Approximate values from a learned model (not first-principles results).

| formula | symmetry | method | resistivity times mean free path along best axis [×10⁻¹⁶ Ω m²] |
|---|---|---|---|
| BaIr2Zn | No. 160 | ML-r²SCAN | 11.6 |
| CeRu4Sn6 | No. 121 | ML-r²SCAN | 56.4 |
| Y2Ga3Ce | No. 25 | ML-r²SCAN | 16.3 |
| Mg2CoGa3 | No. 63 | ML-r²SCAN | 16.5 |
| GaPd5Al | No. 123 | ML-r²SCAN | 11.3 |
| Hf4AlMn2 | No. 166 | ML-r²SCAN | 20.5 |
| Ba8Mn4ZnCoN9 | No. 12 | ML-r²SCAN | 44.7 |
| ScSn4Pd4Rh4O2 | No. 164 | ML-r²SCAN | 15.4 |
| BaRh2Ga2B | P4/mmm | ML-r²SCAN | 17.7 |
| TaRh4Ga3 | No. 123 | ML-r²SCAN | 11.8 |
| Mn4AlNiO2 | C2/m | ML-r²SCAN | 18.4 |
| BaPtAu4 | No. 191 | ML-r²SCAN | 16.2 |
| LaPd2Al3 | No. 12 | ML-r²SCAN | 10.7 |
| CrTi3(PSe4)6 | No. 146 | ML-r2SCAN+U | 135 |
| La3Au4N4F2 | No. 139 | ML-r²SCAN | 23.9 |
| Mg2Ni3Sn2 | No. 115 | ML-r²SCAN | 9.6 |
| Mg6NiPd2 | No. 12 | ML-r2SCAN+rVV10 | 10.5 |
| Hf4Te6Pd3Rh2 | No. 139 | ML-r²SCAN | 17.8 |
| Sc2Pd2Rh2InGa | No. 115 | ML-r²SCAN | 9.7 |
| Li5Zn | No. 123 | ML-r²SCAN | 9.9 |
| MoCo2Pt | No. 38 | ML-r²SCAN | 18.6 |
| Rh2AuZn8 | No. 12 | ML-r²SCAN | 11.0 |
| LaAuSb | P3m1 | ML-r2SCAN+rVV10 | 17.7 |
| Pd8MgSb2 | Cm | ML-r²SCAN | 13.0 |
| LaCuAuSi2 | No. 51 | ML-r²SCAN | 16.5 |
| Lu2PtSi3 | No. 191 | ML-r²SCAN | 18.6 |
| Mg16Fe5N2O12 | P-3m1 | ML-r²SCAN | 67.3 |
| Sc5Al14Zn18 | P42/n | ML-r²SCAN | 18.8 |
| Zr3GeO | No. 127 | ML-r²SCAN | 18.8 |
| Sr2GaAl | No. 160 | ML-r²SCAN | 25.9 |
| Pr10SnAs6 | P4/nmm | ML-r²SCAN | 27.5 |
| MgIn7Sn3SbTe9 | No. 187 | ML-r²SCAN | 119 |